Rough figures, taken from calculations and perturbed at random

approximate HSE06 gives C on O's site next to W on Hf's site in monoclinic HfO2 (remark: C_O–W_Hf can rearrange into a lower defect) a stabilization energy of the pair in C_O(-2) + W_Hf(-1) → C_O–W_Hf(-3) of -0.24 eV.

approximate HSE06 gives Be on Al's site next to Y on Al's site in wurtzite AlN a pair binding energy for a Fermi level at the conduction band's bottom of 0.13 eV.

approximate HSE06 gives a complex of C in place of one O atom and a C atom occupying an O site in monoclinic ZrO2 (remark: a level of C_O–C_O may be missing) a binding energy associated with C_O(-2) + C_O(-2) → C_O–C_O(-4) of -0.5 eV.

approximate HSE06 hybrid DFT gives the complex formed by vanadium incorporated on the silicon sublattice and phosphorus incorporated on the silicon sublattice in 4H-silicon carbide a complex binding energy (isolated defects minus complex) for neutral pair from neutral constituents of 1.59 eV.

approximate HSE06 gives the N_As substitutional defect with Si occupying one As site as its nearest neighbour in zinc-blende GaAs a binding energy with the Fermi level at mid-gap of -0.09 eV.

approximate HSE06 predicts that an extra, interstitial H atom beside C in place of one O atom in Hf0.5Zr0.5O2 in hafnia's polar orthorhombic form, with Hf and Zr in alternate (001) planes has a defect-pair binding energy for C_O(+2) + H_i(+1) → C_O–H_i(+3) of 0.4 eV.

approximate HSE06 predicts that the Be_B-C_N complex in bulk hexagonal BN has a fixed-charge binding energy for Be_B(-1) + C_N(0) → Be_B–C_N(-1) of -0.74 eV.

approximate HSE06 gives Al on Si's site next to interstitial F in diamond cubic Si a binding energy (positive if they attract) (between neutral defects) of 2.64 eV.